Estimated by a model fitted to DFT

{"compound": "4H-SiC", "system": "one N atom in an interstitial position adjacent to one Cr atom in place of a host Si atom", "method": "estimated HSE06", "remark": "shallow levels aren't counted", "transition level above valence band (+1/0) [eV]": 0.95}
{"compound": "rutile SnO2", "system": "interstitial H atom in the first coordination shell of Ge occupying one Sn site", "method": "surrogate HSE06", "complex binding energy, Ge_Sn(0) + H_i(+1) → Ge_Sn–H_i(+1) [eV]": 0.21}
{"compound": "polar orthorhombic HfO2", "system": "+1 state of Sc in interstitial configuration", "method": "ML-predicted HSE06", "migration enthalpy [eV]": 2.43}
{"compound": "zinc-blende BAs", "system": "As_B substitutional defect and interstitial Li on neighbouring sites", "method": "estimated HSE06", "remark": "shallow levels aren't counted", "transition level above valence band (+3/+2) [eV]": 0.2}